{"compound": "Ti(0001) on SrO(001) (rock salt structure)", "method": "ML-r2SCAN+rVV10 with HSE06 band edges", "n-type barrier height [eV]": 0.54}
{"compound": "C13H18N2O5", "space_group": "P21", "method": "ML-r2SCAN+rVV10", "shear elastic modulus [GPa]": 6.1}
{"compound": "amorphous Mg71Lu29 oxynitride with 29% N", "method": "ML-r2SCAN+rVV10", "remark": "a learned potential made the glass", "volumetric mass density [g/cm3]": 5.34}
{"compound": "Sn3Ba4O10", "space_group": "I4/mmm", "system": "tin vacancy defect, at the allowed chemical potentials that minimize its formation energy", "method": "ML-r2SCAN with HSE06 band edges", "remark": "further charges may be stable", "formation energy with the Fermi level at midgap [eV]": 6.02}
{"compound": "amorphous Si51H25Ta14O10 at 1.870 g/cm³", "method": "ML-r2SCAN+rVV10", "remark": "a learned potential made the glass", "Young's modulus of elasticity [GPa]": 69}
{"compound": "Co2WCr", "space_group": "Pmc21", "system": "(112) face", "method": "ML-RPBE", "OOH adsorption energy using the revised PBE functional of Hammer, Hansen and Nørskov [eV]": 2.38}
{"compound": "R-3m B13C2(01-12) on Fd-3m La2Hf2O7(110)", "method": "ML-r2SCAN+rVV10 with HSE06 band edges", "remark": "this method failed a lab check", "n-type barrier height [eV]": 2.18}
{"compound": "NaNb3O8 (sodium triniobate)", "space_group": "P63mc", "method": "ML-DFT (r2SCAN)", "ε(0)": 33.8}
{"compound": "InSb3O6", "space_group": "P-1", "system": "(011) face, from the bulk band edges", "method": "ML-hybrid DFT (HSE06)", "valence band maximum below the vacuum level [eV]": 6.17}
{"compound": "GeP2Se7", "space_group": "C2", "method": "ML-HSE06+D3", "predicted electronic band gap [eV]": 1.77}
{"compound": "AgYTe2(001) (P-421m) deposited on calcium selenide (100) (Fm-3m), lattice match 2", "method": "ML-r2SCAN+rVV10 with HSE06 band edges", "valence band offset ΔEv (positive if lower in CaSe) [eV]": 0.84}
{"compound": "Mg11HfSi24", "space_group": "C2", "system": "(22-1) face", "method": "ML-DFT (r2SCAN)", "surface energy σ [J/m²]": 0.94}